Formula, Symmetry, Method, Electrical resistivity at 300 K [μΩ cm]
Hf4Cu3PdC, Pmmm, ML-PBEsol + spin-orbit coupling, 68